Values estimated by a neural network (not first-principles results):

ML-r2SCAN+U run on Co₂ScSbO₆ (space group R32), absolute temperature 300 K finished: isotopically pure lattice thermal conductivity = 10.2 W/mK
ML-r2SCAN meta-GGA run on Ca2GaSbO6 (space group P21/c), at 300 K finished: isotopically pure lattice thermal conductivity = 6.5 W/mK
ML-r2SCAN+U run on MnTi(SO₄)₃ (space group R3c), absolute temperature 300 K finished: isotopically pure lattice thermal conductivity = 1.25 W/mK
ML-r2SCAN+rVV10 run on LiHfPtTl (space group F-43m), absolute temperature 300 K finished: isotopically pure lattice thermal conductivity = 7.0 W/mK
ML-r2SCAN meta-GGA run on K₂FrTe₅ (space group I4/mcm), temperature: 300 finished: directionally averaged lattice thermal conductivity κ_l at 300 K for a monoisotopic composition (Peierls–Boltzmann equation, r2SCAN) = 0.36 W/mK
ML-r2SCAN meta-GGA run on Sr₂SiO₄ (strontium orthosilicate) (space group I4/mmm) finished: directionally averaged lattice thermal conductivity κ_l at 300 K for a monoisotopic composition (Peierls–Boltzmann equation, r2SCAN) = 12.7 W/mK
ML-r2SCAN+rVV10 run on AuCN (gold cyanide) (space group P6mm), absolute temperature 300 K finished: isotopically pure lattice thermal conductivity = 20.3 W/mK
ML-r2SCAN meta-GGA run on ScAgTe₂ (space group P-42₁m) finished: directionally averaged lattice thermal conductivity κ_l at 300 K for a monoisotopic composition (Peierls–Boltzmann equation, r2SCAN) = 1.17 W/mK
ML-r2SCAN meta-GGA run on Mg2As2O7 (space group Fd-3m), at 300 K finished: isotopically pure lattice thermal conductivity = 8.0 W/mK
ML-r2SCAN+rVV10 run on Sr₄Ca₄Sb₃AsO₂ (space group C2/m), absolute temperature 300 K finished: isotopically pure lattice thermal conductivity = 2.42 W/mK
ML-r2SCAN+U run on CuFe₃(As₂O₇)₂ (space group P2₁/c), absolute temperature 300 K finished: isotopically pure lattice thermal conductivity = 2.54 W/mK
ML-r2SCAN meta-GGA run on Ca₁₂Mg₃Cd₂S₁₇ (space group P-42₁m) finished: directionally averaged lattice thermal conductivity κ_l at 300 K for a monoisotopic composition (Peierls–Boltzmann equation, r2SCAN) = 4.5 W/mK
ML-r2SCAN+U run on Rb₂YPuO₆ (space group Fm-3m), absolute temperature 300 K finished: isotopically pure lattice thermal conductivity = 6.6 W/mK
ML-r2SCAN meta-GGA run on Gd₁₉Tm₃Ni₃Mo₂O₄₀ (space group I4mm), absolute temperature 300 K finished: isotopically pure lattice thermal conductivity = 3.8 W/mK
ML-r2SCAN meta-GGA run on Sr₃Co(CN)₃ (space group P6₃/m), absolute temperature 300 K finished: isotopically pure lattice thermal conductivity = 2.17 W/mK
ML-r2SCAN+rVV10 run on Mg₃Al₃Cr₅Se₁₄ (space group P2₁), absolute temperature 300 K finished: isotopically pure lattice thermal conductivity = 4.1 W/mK